Machine-learning estimates for possibly hypothetical materials

[ML-r²SCAN with HSE06 band edges] TaSi2/Ge(110) interface (remark: this method failed a lab check): electron barrier height = 0.54 eV
[ML-r²SCAN with HSE06 band edges] VCoSi/GaN(000-1) interface (remark: this method failed a lab check): electron barrier height = 0.91 eV
[ML-r²SCAN with HSE06 band edges] CoAl/N-terminated diamond(110) interface (remark: this method failed a lab check): electron barrier height = 2.49 eV
[ML-r²SCAN with HSE06 band edges] NiSb2/BP(110) interface (remark: this method failed a lab check): electron barrier height = 1.31 eV
[ML-r²SCAN with HSE06 band edges] AuGa2/H-terminated diamond(111) interface (remark: this method failed a lab check): electron barrier height = 4.80 eV
[ML-r²SCAN with HSE06 band edges] ScNi2/AlGaN2(0001) interface (remark: this method failed a lab check): electron barrier height = 1.31 eV
[ML-r²SCAN with HSE06 band edges] MgAu/CdSe(0001) interface (remark: this method failed a lab check): electron barrier height = -0.26 eV
[ML-r²SCAN with HSE06 band edges] YSn3/InAs(100) interface (remark: this method failed a lab check): electron barrier height = -0.70 eV
[ML-r²SCAN with HSE06 band edges] PtAl2/InAlP2(110) interface (remark: this method failed a lab check): electron barrier height = 1.10 eV
[ML-r²SCAN with HSE06 band edges] CoSi2/α-Ga2O3(0001) interface (remark: this method failed a lab check): electron barrier height = 0.60 eV
[ML-r²SCAN with HSE06 band edges] PdCu on Si(001), with segregated Se (remark: this method failed a lab check): electron barrier height = 0.42 eV
[ML-r²SCAN with HSE06 band edges] TiSb2 on O-terminated diamond(110) (remark: this method failed a lab check): electron barrier height = 3.10 eV
[ML-r²SCAN with HSE06 band edges] FeB4/Ge(111) interface (remark: this method failed a lab check): electron barrier height = 0.64 eV
[ML-r²SCAN with HSE06 band edges] Sc2Pt/GaAs(100) interface (remark: this method failed a lab check): electron barrier height = 0.34 eV
[ML-r²SCAN with HSE06 band edges] Ag/GaN(000-1) interface (remark: this method failed a lab check): electron barrier height = 2.51 eV
[ML-r²SCAN with HSE06 band edges] RhPb on Si(111) (remark: this method failed a lab check): electron barrier height = 0.59 eV